Surrogate-model predictions

TaSb2(10-1) (C2/m)/MgBe2N2(10-11) (P-3m1) junction / estimated r2SCAN+rVV10 (remark: this method failed a lab check: work of separation) / ideal work of separation (W_sep): 0.5 J m⁻²
P63/mmc Ti(0001) on Pm-3m NbRh3(110) / estimated r2SCAN+rVV10 / ideal work of separation (W_sep): 5.6 J m⁻²
Pm-3m SrTl(100) on I4/mcm Ta2B(001) / estimated r2SCAN+rVV10 / ideal work of separation (W_sep): 2.7 J m⁻²
Al(111) (Fm-3m)/Pd3Sn(100) (Pm-3m) junction / estimated r2SCAN+rVV10 / ideal work of separation (W_sep): 4.2 J m⁻²